Estimated by a model fitted to DFT

[ML-predicted r2SCAN+rVV10] WC (10-10)/Ni3Ge (110): work of separation = 4.78 J/m²
[ML-predicted r2SCAN+rVV10] Hf3Ge2 (110)/Nb5Si3 (100): work of separation = 3.76 J/m²
[ML-predicted r2SCAN+rVV10] Y3Ge5 (010)/TaO2 (110): work of separation = 2.02 J/m²
[ML-predicted r2SCAN+rVV10] TmAu (100)/TiSi2 (021) (Cmcm): work of separation = 3.09 J/m²
[ML-predicted r2SCAN+rVV10] Ba(110) on PdCoO2(01−12) (delafossite structure) (remark: this method has passed no lab check, and failed one on pairs that react): work of separation = 2.21 J/m²
[ML-predicted r2SCAN+rVV10] I4/mcm CuAl2(101) on Pn-3m Ag2O(100) (remark: this method failed a lab check: work of separation): work of separation = 3.33 J/m²
[ML-predicted r2SCAN+rVV10] Fe (110) on top of Ru-terminated RuSi (111) (caesium chloride structure) (remark: this method has passed no lab check, and failed one on pairs that react): work of separation = 3.84 J/m²
[ML-predicted r2SCAN+rVV10] P6/mmm LaCu2(10-11) on Pnma LaAsTe(001) (remark: this method failed a lab check: work of separation): work of separation = 1.41 J/m²